Approximate values from a learned model (not simulated directly):

ML-r²SCAN+rVV10 predicts that cubic LaYAgSn (F4̄3m) has a bulk modulus of 66 GPa.

ML-DFT (r2SCAN) predicts that Sn2(SeO4)3 (R-3) has a hole mass of 11.5 m_e.

ML-r²SCAN with HSE06 band edges gives an As monovacancy (V_As) in tetragonal CdAl₂GeAs₄ (I4̄2m) (remark: further charges may be stable) a transition level above valence band (0/-1) of 0.76 eV.

ML-DFT (r2SCAN) predicts that the a-HfO₂/Co₃Sc interface (remark: a learned potential made the glass; this method failed a lab check) has an effective work function of 3.66 eV.

ML-DFT (r2SCAN) predicts that hexagonal Sr₃CaRu₂O₉ (P6̄m2) has a shear modulus of 49 GPa.

ML-DFT (r2SCAN) gives BaAlH5 (Iba2) a hole mass of 0.79 m_e.

ML-r²SCAN+rVV10 with HSE06 band edges predicts that CaGa₄O₇(100) on top of cubic gallium nitride (110) has a valence offset (film less substrate) of -1.09 eV.

ML-DFT (r2SCAN) predicts that monoclinic InAlSnO₄ (P2₁/m) has a mean lattice thermal conductivity with one isotope of each element at 300 K by the Boltzmann equation in r2SCAN of 4.4 W/(m K).